Machine-learning estimates, not calculations

Compound	Functional	Remark	Work of separation W_sep [J m-2]
Au(111) on ZrGeO4(001)	ML-r2SCAN+rVV10	this method failed a lab check: work of separation	0.61
LuIr2(111) on Re(0001)	ML-r2SCAN+rVV10	-	5.6
WC(11-20) on monoclinic MoO2(010)	ML-r2SCAN+rVV10	-	2.55
Mo(100) on Nb5Se4(110)	ML-r2SCAN+rVV10	-	2.6
Sb(0001)–TaN-ended ε-Fe2N-type Ta2N(11−21) interface	ML-r2SCAN+rVV10	this method has passed no lab check, and failed one on pairs that react	1.77
TaO2(100) on V3B4(001)	ML-r2SCAN+rVV10	-	3.31
TiGa3(112) on BiGaO3(010)	ML-r2SCAN+rVV10	this method failed a lab check: work of separation	0.57
P-3m1 Ta2C(01-11) on P63/mmc SrAgP(10-10)	ML-r2SCAN+rVV10	this method failed a lab check: work of separation	1.09